{"formula": "Os4GaLi6Si", "sg": "P2_1", "xc": "an ML model of an optimally tuned hybrid with spin-orbit coupling", "predicted electronic band gap [eV]": 0.64}
{"formula": "Ag(100)/ML PbI2 junction", "xc": "ML-r2SCAN+rVV10 with HSE06 band edges", "remark": "this method failed a lab check", "n-type Schottky barrier [eV]": -0.25}
{"formula": "CsKAgBr3", "sg": "P2_1/m", "xc": "ML-HSE06", "predicted electronic band gap [eV]": 3.76}
{"formula": "interface between Co3Be and HfSiO4", "xc": "ML-r2SCAN", "remark": "a learned potential made the glass", "unrelaxed interfacial separation energy per unit area [J/m²]": 1.55}
{"formula": "Sc2RhGe2", "sg": "C2/m", "case": "(201) surface", "xc": "ML-r2SCAN", "work function φ [eV]": 3.56}
{"formula": "BiOF(001) [P4/nmm]/Rb2SnCl6(100) [Fm-3m]", "xc": "ML-r2SCAN+rVV10", "remark": "this method failed a lab check", "work of separation W_sep [J/m²]": 0.25}
{"formula": "amorphous Ti91Ba9 oxide", "xc": "ML-r2SCAN with HSE06's shift", "remark": "a learned potential made the glass; this method failed a lab check", "predicted Tauc bandgap E_g [eV]": 4.07}
{"formula": "NaCuSnTeSe", "sg": "Pnma", "case": "(210) surface plane", "xc": "ML-r2SCAN+rVV10", "surface formation energy [J/m²]": 0.37}
{"formula": "CdSiAsP", "sg": "I212121", "case": "Na on Cd's site, in the growth that favours it most", "xc": "ML-r2SCAN with HSE06 band edges", "remark": "further charges may be stable", "defect formation energy E^f for a mid-gap Fermi level [eV]": 0.60}
{"formula": "a-Bi0.67Na0.14Al0.13Mg0.06Ox", "xc": "ML-r2SCAN with HSE06's shift", "remark": "a learned potential made the glass; this method failed a lab check", "predicted Tauc bandgap E_g [eV]": 3.12}
{"formula": "CsCuAl2S4", "sg": "I-4", "case": "neutral Cu vacancy, Cu-rich", "xc": "ML-r2SCAN", "E_form [eV]": 0.66}
{"formula": "amorphous Zn69La23In8 oxide", "xc": "ML-r2SCAN+rVV10", "remark": "a learned potential made the glass", "modulus of elasticity in tension [GPa]": 84}